Output of a DFT surrogate for real and hypothetical materials (not calculations):

ML-HSE06 hybrid DFT run on O4 Sb1 Y1 (#88) finished: high-frequency dielectric constant = 3.8
ML-r2SCAN meta-GGA run on LiNaTiO3 (R3c) finished: high-frequency dielectric constant ε∞ (r2SCAN) = 4.1
ML-r2SCAN meta-GGA run on Ba2 H7 O7 Tl1 (#15) finished: high-frequency dielectric constant = 3.1
ML-HSE06 hybrid DFT run on F2 O5 Sr3 Y2 (#139) finished: high-frequency dielectric constant = 3.0
ML-r2SCAN meta-GGA run on O8 Si3 Sr2 (#186) finished: high-frequency dielectric constant ε∞ (r2SCAN) = 2.8
ML-r²SCAN and r²SCAN+rVV10 run on Ba1 Mn1 Se4 Si1 (#12) finished: high-frequency dielectric constant = 5.8
ML-r2SCAN meta-GGA run on rubidium perchlorate (RbClO4) (#88) finished: high-frequency dielectric constant = 2.2
ML-r2SCAN meta-GGA run on Bi2 O6 Zn1 Zr1 (#146) finished: high-frequency dielectric constant ε∞ (r2SCAN) = 5.5
ML-r2SCAN meta-GGA run on Na3La3(BO3)4 (P63mc) finished: high-frequency dielectric constant = 3.1
ML-r²SCAN and r²SCAN+rVV10 run on Ge3 S15 Se2 Si5 (#8) finished: high-frequency dielectric constant = 4.6
ML-HSE06, on the structure from r²SCAN run on MgSiO3 (C2/c) finished: ion-clamped dielectric constant from the HSE06 hybrid functional = 2.6
ML-HSE06 hybrid DFT run on Ag1 Sn1 Te3 Y1 (#63) finished: high-frequency dielectric constant = 13
ML-r2SCAN meta-GGA run on Be2 Cu1 Ga1 Te4 (#31) finished: high-frequency dielectric constant ε∞ (r2SCAN) = 9
ML-r2SCAN meta-GGA run on Be1 Mo2 N1 O9 Pb2 (#2) finished: high-frequency dielectric constant = 4.3
ML-HSE06 hybrid DFT run on Ca3 O8 Ta2 (#64) finished: high-frequency dielectric constant = 3.0
ML-r²SCAN and r²SCAN+rVV10 run on Ca1 Mg1 S4 Si1 (#173) finished: high-frequency dielectric constant = 4.7
ML-r2SCAN meta-GGA run on BaSrV2O7 (Pnma) finished: high-frequency dielectric constant = 3.4
ML-r2SCAN meta-GGA run on rubidium hexafluorostannate(IV) (Rb2SnF6) (#121) finished: high-frequency dielectric constant ε∞ (r2SCAN) = 2.0
ML-r²SCAN and r²SCAN+rVV10 run on Hf2Se3S (Pmn21) finished: high-frequency dielectric constant = 9
ML-HSE06 hybrid DFT run on Ca2B2S5 (P212121) finished: high-frequency dielectric constant = 4.3
ML-r2SCAN meta-GGA run on Bi2 S5 Sn2 (#164) finished: high-frequency dielectric constant ε∞ (r2SCAN) = 17
ML-r2SCAN meta-GGA run on O10 Sn3 Sr4 (#139) finished: high-frequency dielectric constant = 3.8
ML-HSE06 hybrid DFT run on yttrium(III) fluoride (YF3) (#167) finished: high-frequency dielectric constant = 1.9
ML-r2SCAN meta-GGA run on platinic oxide (PtO2) (#227) finished: high-frequency dielectric constant = 6.4